Neural-network predictions (not simulated directly):

* (121) Cd4BeS5 surface (I-4): ML-r2SCAN+rVV10 surface energy 0.65 J/m2
* NaNiF4 (C2/m): ML-r2SCAN+U mean electron effective mass 6.0 m_e
* FeGeO (Pbca), (010) surface: an ML model of the study of adsorption in HSE06 (starting from r2SCAN's structures) adsorption energy of H by HSE06 0.01 eV
* P63/mmc Ti2GaN(0001) on Pmn21 Cu2CdSiS4(010), fit 3: ML-r2SCAN+rVV10 with HSE06 band edges (remark: this method failed a lab check) electron barrier 1.13 eV
* Mg2PbO6 (I4/mmm): ML-r2SCAN+rVV10 shear modulus 57 GPa
* amorphous La46Y45Si9 oxide: ML-r²SCAN (remark: a learned potential made the glass) formation energy -3.47 eV/atom
* YScAlN3 (Fmmm): ML-r²SCAN predicted band gap 0.81 eV
* amorphous Ca66Al15Lu10Ba9 oxide: ML-r2SCAN with HSE06's shift (remark: a learned potential made the glass; this method failed a lab check) predicted Tauc gap 4.57 eV
* (001) Tm2CO surface (C2/c): ML-r²SCAN work function 2.89 eV
* CrNb3Se8 (P-3m1): ML-GGA-PBEsol shear modulus 23.4 GPa
* (001) Lu2RuAl4Sb2 surface (I4/mmm): ML-BEEF-vdW, on RPBE's structures adsorption energy of H by BEEF-vdW 0.34 eV
* KMo3Si2O9 (Ama2): ML-r²SCAN (remark: without LO-TO splitting) highest zone-center phonon frequency 1010 cm-1
* Fe3TaAl3 (P6mm): ML-r2SCAN, quasi-harmonic to first order mean linear thermal expansion at 300 K by r2SCAN 9.3 10⁻⁶/K
* glassy Al2O3-SrO-SiO2 (molar ratio 36.1:51.7:12.2): an ML model of a learned potential density 3.48 g/cm³
* Mg18PtTa17O36 (P3m1): ML-r²SCAN bulk modulus 211 GPa
* 3C-SiC (110) covered by Ru: ML-r²SCAN interface energy 2.31 J/m²
* Cs2(N3)I (P4/mbm): ML-r2SCAN+rVV10 shear modulus 9.1 GPa
* Ba3Se2S (P6_3/mmc): ML-r²SCAN bulk modulus 39.9 GPa
* Cs2RbAl3Si3 (P63/mcm): ML-r²SCAN electronic permittivity 12.0
* Fd-3m TiW(110) [bcc (110)] on Fm-3m SrO(100): ML-r2SCAN+rVV10 with HSE06 band edges (remark: this method failed a lab check) electron barrier 0.55 eV
* (111) ScFe3P4 surface (Pm-3m): ML-r2SCAN+rVV10 work function 4.46 eV
* Pt (001) on an ilmenite-type ZnTiO3 (0001) substrate: ML-r2SCAN+rVV10 with HSE06 band edges electron barrier 2.58 eV
* Li2Pt(SeH)6 bilayer: ML-r2SCAN+rVV10 (remark: this method failed a lab check) work of separation 0.304 J/m²
* glassy Ta2O5-Y2O3-TiO2 (molar ratio 56.2:34.3:9.5): ML-r²SCAN (remark: a learned potential made the glass) formation energy -3.15 eV/atom
* BiVO4 (010) (C2/c)/AlP (110) (F-43m) junction: ML-r2SCAN+rVV10 with HSE06 band edges valence offset (film less substrate) -1.87 eV
* TaMoN (001) (P4/nmm) on CdZnTe2 (112) (P-4m2) [zincblende (110)]: ML-r2SCAN+rVV10 (remark: this method failed a lab check) work of separation 0.77 J/m²
* (10-12) YInTe2 surface (P6_3/mmc): ML-r2SCAN+rVV10 surface energy 0.51 J/m2
* (131) Ti2Au5As2 surface (Cmcm): ML-r²SCAN surface energy 0.87 J/m2
* CdSe (000-1) covered by YSn3: ML-r²SCAN interface energy -0.67 J/m²
* Li3B3C20 (Pm-3n): ML-r²SCAN (remark: without LO-TO splitting) highest zone-center phonon frequency 1675 cm-1
* Y2O2(TiN2) (Fmmm), (001) surface: ML-r²SCAN surface energy 1.15 J/m2
* C26H36CoN2O14 (P-1): ML-r2SCAN+rVV10 (remark: without LO-TO splitting) highest zone-center phonon frequency 3509 cm-1